{"compound": "Pnma SrH2(100) on F-43m BeS(111)B", "method": "ML-r2SCAN+rVV10 with HSE06 band edges", "valence-band offset (SrH2 minus BeS) [eV]": 0.1}
{"compound": "YLa2Ru2", "space_group": "P4/mbm, no. 127", "method": "ML-DFT-r2SCAN", "bulk modulus B_0 [GPa]": 73}